Rough figures, taken from calculations and perturbed at random

We ran approximate DFT-HSE06 on the S–Mg complex (SO–MgHf) in monoclinic hafnium oxide [No. 14] and found that its binding energy (n-type limit, EF = Ec, energy released on pairing) is 0.69 eV.
We ran approximate DFT-HSE06 on the Ca–Ca complex (CaAl–CaAl) in α-alumina and found that its binding energy (Ca_Al⁻¹ + Ca_Al⁰ ⇌ (Ca_Al-Ca_Al)⁻¹, energy released on pairing) is 0.13 eV.
We ran approximate DFT-HSE06 on the F–Sc complex (F_i–Sc_Si) in 4H-silicon carbide and found that its binding energy (Sc_Si⁻¹ + F_i⁺¹ ⇌ (Sc_Si-F_i)⁰, energy released on pairing) is 1.45 eV.
We ran approximate DFT-HSE06 on F on N's site next to Li on Ga's site in wurtzite GaN [P63mc] and found that its binding energy (F_N⁺² + Li_Ga⁻¹ ⇌ (F_N-Li_Ga)⁺¹, energy released on pairing) is 1.94 eV.
When the Si–C complex (SiIn–CO) in bixbyite indium oxide [No. 206] is calculated with approximate DFT-HSE06 (remark: the host may rearrange around C_O–Si_In(+7); C_O–Si_In(+7) may not be converged; C_O(+6) may not be converged), the binding energy (C_O⁺⁶ + Si_In⁺¹ ⇌ (C_O-Si_In)⁺⁷, energy released on pairing) is -0.22 eV.
We ran approximate DFT-HSE06 on the Li–C complex (LiAl–CN) in aluminum nitride (AlN) (remark: C_N–Li_Al(+5) can rearrange into a lower defect; C_N–Li_Al(+5) may not be converged; C_N–Li_Al can rearrange into a lower defect; C_N(+5) may not be converged) and found that its binding energy (p-type limit, EF = Ev, energy released on pairing) is 5.73 eV.
When the vacancy–Mg complex (VO–MgZn) in IGZO (InGaZnO4) [No. 10] (ordered alloy structure) is calculated with approximate DFT-HSE06, the binding energy (Mg_Zn⁰ + Vac_O⁰ ⇌ (Mg_Zn-Vac_O)⁰, energy released on pairing) is -0.26 eV.
When the vacancy–Ga complex (VO–GaMg) in magnesium oxide (MgO) is calculated with approximate DFT-HSE06, the binding energy (Ga_Mg⁺¹ + Vac_O⁺² ⇌ (Ga_Mg-Vac_O)⁺³, energy released on pairing) is -0.72 eV.
When the O–S complex (O_i–S_O) in beta-gallium oxide is calculated with approximate DFT-HSE06, the binding energy (S_O⁰ + O_i⁰ ⇌ (S_O-O_i)⁰, energy released on pairing) is 1.01 eV.
When the Sn–F complex (SnSi–FO) in low quartz (silica) is calculated with approximate DFT-HSE06 (remark: the host may rearrange around F_O(0)), the binding energy (F_O⁰ + Sn_Si⁰ ⇌ (F_O-Sn_Si)⁰, energy released on pairing) is 2.02 eV.
We ran approximate DFT-HSE06 on the vacancy–Hf complex (VO–HfAl) in rhombohedral lanthanum aluminate [No. 167] and found that its binding energy (Hf_Al⁺¹ + Vac_O⁰ + e⁻ ⇌ (Hf_Al-Vac_O)⁰, energy released on pairing) is 0.38 eV.
We ran approximate DFT-HSE06 on the Si–Ga complex (SiAs–GaAs) in gallium arsenide (GaAs) and found that its binding energy (Ga_As⁰ + Si_As⁻¹ ⇌ (Ga_As-Si_As)⁻¹, energy released on pairing) is 0.45 eV.